Surrogate-model predictions

Compound  Theory  Remark  Ideal work of separation [J m-2]
film of K<sub>2</sub>PdCl<sub>6</sub>(100) [Fm-3m] on OsAl<sub>2</sub>(001) [I4/mmm]  ML-estimated r²SCAN+rVV10  -  1.52
film of GdNbO<sub>4</sub>(110) [C2/c] on SrCaGe(101) [Pnma]  ML-estimated r²SCAN+rVV10  -  1.71
P-421m AgYTe2(101) on P-3m1 La2O2S(0001)  ML-estimated r²SCAN+rVV10  -  0.73
film of YP(100) [Fm-3m] on NdOCl(001) [P4/nmm]  ML-estimated r²SCAN+rVV10  this method failed a lab check: work of separation  0.78
Mo(110)/TiC(110) interface  ML-estimated r²SCAN+rVV10  this method has passed no lab check, and failed one on pairs that react  5.23
I4/mmm Ba2ZrO4(001) on Fm-3m BaS(100)  ML-estimated r²SCAN+rVV10  -  0.41
film of BaZrO<sub>3</sub>(110) [Pm-3m] on Lu<sub>2</sub>Ti<sub>2</sub>O<sub>7</sub>(110) [Fd-3m]  ML-estimated r²SCAN+rVV10  -  1.51
film of CuAl<sub>2</sub>(110) [I4/mcm] on Ca<sub>2</sub>ZnN<sub>2</sub>(001) [I4/mmm]  ML-estimated r²SCAN+rVV10  this method failed a lab check: work of separation  1.41
film of ScB<sub>12</sub>(111) [Fm-3m] on TiRe(110) [Pm-3m]  ML-estimated r²SCAN+rVV10  -  6.56
film of AlSb(111)B [F-43m] on ZnTe(111)B [F-43m]  ML-estimated r²SCAN+rVV10  -  0.69
film of CuAu<sub>3</sub>(100) [Pm-3m] on Nb<sub>5</sub>Te<sub>4</sub>(110) [I4/m]  ML-estimated r²SCAN+rVV10  -  1.49
film of Fe<sub>3</sub>Al(111) [Fm-3m] on MnTe(0001) [P6<sub>3</sub>/mmc]  ML-estimated r²SCAN+rVV10  this method failed a lab check: work of separation  1.63